Surrogate-model predictions

According to ML-predicted HSE06, Fe on Al's site next to Y on Al's site in α-Al2O3 [R-3c] (remark: shallow levels aren't counted) has a trap depth E$_{c}$ − E$_{t}$ (+2/+1) of 7.6 eV. According to ML-predicted HSE06, a silicon-site vacancy next to beryllium in an interstitial position in β-Si$_{3}$N$_{4}$ has a binding energy E$_{b}$ (Fermi level in the middle of the gap, positive if bound) of 5.98 eV. At the ML-predicted HSE06 level, Sr migration by the vacancy mechanism in AlAs [F-43m] (zinc-blende, on Al's site, paired with a vacancy of Al, charge -4) shows a migration barrier of 2.37 eV. According to ML-predicted r2SCAN, molybdenum hopping between interstitial positions in ZrO$_{2}$ [P2$_{1}$/c] (monoclinic, 6+ charge state) has a migration barrier of 2.23 eV. At the ML-HSE06 level, iodine at the nitrogen position next to a boron-site vacancy in cubic BN (remark: shallow levels aren't counted) shows a trap level E$_{t}$ − E$_{v}$ (+1/0) of 2.99 eV. According to estimated HSE06, molybdenum at the indium position next to chromium in an interstitial position in bixbyite In$_{2}$O$_{3}$ has a binding energy E$_{b}$ (($\mathrm{Mo_{In}}$-$\mathrm{Cr_{i}}$)[+4] formed from $\mathrm{Mo_{In}}$[+2] + $\mathrm{Cr_{i}}$[+2], positive if bound) of -1.3 eV. According to ML-estimated r2SCAN, phosphorus hopping between interstitial positions in ZnO (1- charge state) has a migration barrier of 1.12 eV. According to ML-predicted HSE06, magnesium at the aluminum position next to a native nitrogen interstitial in AlN (remark: shallow levels aren't counted) has a trap level E$_{t}$ − E$_{v}$ (+1/0) of 1.11 eV. At the ML-estimated HSE06 level, boron at the silicon position next to fluorine at the carbon position in 4H-SiC shows a binding energy E$_{b}$ (($\mathrm{B_{Si}}$-$\mathrm{F_{C}}$)[+1] formed from $\mathrm{B_{Si}}$[-1] + $\mathrm{F_{C}}$[+2], positive if bound) of 2.53 eV. According to estimated HSE06, B on Zr's site next to Ge on Hf's site in HfZrO4 [Pc] (an ordered alloy) has a binding energy E$_{b}$ (($\mathrm{B_{Zr}}$-$\mathrm{Ge_{Hf}}$)[-1] formed from $\mathrm{B_{Zr}}$[-1] + $\mathrm{Ge_{Hf}}$[0], positive if bound) of 0.54 eV. According to ML-HSE06, beryllium at the indium position next to rhenium at the indium position in InP (remark: shallow levels aren't counted) has a trap level E$_{t}$ − E$_{v}$ (0/-1) of 1.33 eV. According to surrogate HSE06, interstitial H next to interstitial Hf in monoclinic HfO2 [P21/c] (remark: shallow levels aren't counted) has a trap depth E$_{c}$ − E$_{t}$ (+1/0) of 0.9 eV. At the ML-HSE06 level, Cl on N's site next to interstitial K in wurtzite GaN [P63mc] shows a binding energy E$_{b}$ (($\mathrm{Cl_{N}}$-$\mathrm{K_{i}}$)[+3] formed from $\mathrm{Cl_{N}}$[+2] + $\mathrm{K_{i}}$[+1], positive if bound) of -0.89 eV. According to ML-HSE06, niobium at the gallium position next to iron in an interstitial position in GaAs (remark: shallow levels aren't counted) has a trap level E$_{t}$ − E$_{v}$ (+2/+1) of 0.39 eV. At the ML-predicted HSE06 level, molybdenum at the germanium position next to vanadium in an interstitial position in α-quartz GeO$_{2}$ (remark: shallow levels aren't counted) shows a trap level E$_{t}$ − E$_{v}$ (+3/+2) of 1.82 eV. According to surrogate HSE06, antimony at the silicon position next to yttrium at the hafnium position in zircon-type HfSiO$_{4}$ has a binding energy E$_{b}$ (neutral defects, positive if bound) of 5.51 eV. According to ML-predicted HSE06, a substitutional antimony dopant next to lithium in an interstitial position in Si (remark: shallow levels aren't counted) has a trap level E$_{t}$ − E$_{v}$ (+2/0) of 0.99 eV. At the ML-HSE06 level, a vacancy of Te next to interstitial O in zinc-blende CdTe [F-43m] shows a binding energy E$_{b}$ (($\mathrm{V_{Te}}$-$\mathrm{O_{i}}$)[+2] formed from $\mathrm{V_{Te}}$[+2] + $\mathrm{O_{i}}$[0], positive if bound) of 0.65 eV. At the surrogate HSE06 level, sulfur at the oxygen position next to scandium at the gallium position in β-Ga$_{2}$O$_{3}$ shows a binding energy E$_{b}$ (neutral defects, positive if bound) of -0.31 eV. At the surrogate HSE06 level, beryllium at the lanthanum position next to phosphorus at the lanthanum position in A-type La$_{2}$O$_{3}$ shows a binding energy E$_{b}$ (($\mathrm{Be_{La}}$-$\mathrm{P_{La}}$)[+3] formed from $\mathrm{Be_{La}}$[+1] + $\mathrm{P_{La}}$[+2], positive if bound) of 0.77 eV. At the ML-r2SCAN level, rhenium hopping between interstitial positions in ZrSiO$_{4}$ [I4$_{1}$/amd] (zircon-type, 2+ charge state) shows a migration barrier of 1.19 eV. At the estimated HSE06 level, phosphorus at the zinc position next to strontium at the zinc position in ZnTe shows a binding energy E$_{b}$ (($\mathrm{P_{Zn}}$-$\mathrm{Sr_{Zn}}$)[-1] formed from $\mathrm{P_{Zn}}$[-1] + $\mathrm{Sr_{Zn}}$[0], positive if bound) of 0.37 eV. At the ML-estimated HSE06 level, arsenic at the selenium position next to lithium at the zinc position in ZnSe shows a binding energy E$_{b}$ (($\mathrm{As_{Se}}$-$\mathrm{Li_{Zn}}$)[-2] formed from $\mathrm{As_{Se}}$[-1] + $\mathrm{Li_{Zn}}$[-1], positive if bound) of -0.62 eV. At the surrogate HSE06 level, rhenium at the silicon position next to zinc at the silicon position in alpha-quartz SiO$_{2}$ shows a binding energy E$_{b}$ (($\mathrm{Re_{Si}}$-$\mathrm{Zn_{Si}}$)[+2] formed from $\mathrm{Re_{Si}}$[+2] + $\mathrm{Zn_{Si}}$[0], positive if bound) of 2.17 eV. At the ML-estimated r2SCAN level, Br migration by the interstitial mechanism in WSe2 [P63/mmc] (bulk 2H, charge -1) shows a migration barrier of 1.23 eV. At the surrogate HSE06 level, S on As's site next to Sb on Ga's site in CuAu-I ordered InGaAs2 [P-4m2] (an ordered alloy) (remark: shallow levels aren't counted) shows a trap level E$_{t}$ − E$_{v}$ (+3/+1) of 0.12 eV. At the estimated HSE06 level, Al on Mo's site next to interstitial Cl in 2H-MoS2 [P63/mmc] shows a binding energy E$_{b}$ (($\mathrm{Al_{Mo}}$-$\mathrm{Cl_{i}}$)[-1] formed from $\mathrm{Al_{Mo}}$[-2] + $\mathrm{Cl_{i}}$[+1], positive if bound) of 1.69 eV. At the surrogate HSE06 level, tellurium at the oxygen position next to a magnesium-site vacancy in MgO shows a binding energy E$_{b}$ (($\mathrm{Te_{O}}$-$\mathrm{V_{Mg}}$)[-2] formed from $\mathrm{Te_{O}}$[0] + $\mathrm{V_{Mg}}$[-2], positive if bound) of 1.43 eV. According to ML-HSE06, indium at the tin position next to magnesium at the tin position in rutile SnO$_{2}$ [P4$_{2}$/mnm] (remark: shallow levels aren't counted) has a trap depth E$_{c}$ − E$_{t}$ (0/-1) of 1.82 eV. According to ML-estimated HSE06, Cd on In's site next to Ga on In's site in InGaZnO4 [P2/m] (an ordered alloy) has a binding energy E$_{b}$ (Fermi level at the conduction band minimum, positive if bound) of 0.03 eV. At the surrogate HSE06 level, La on Sn's site next to P on O's site in alpha-SnO [P4/nmm] shows a binding energy E$_{b}$ (($\mathrm{La_{Sn}}$-$\mathrm{P_{O}}$)[+1] formed from $\mathrm{La_{Sn}}$[+1] + $\mathrm{P_{O}}$[-1] + h⁺, positive if bound) of 0.57 eV.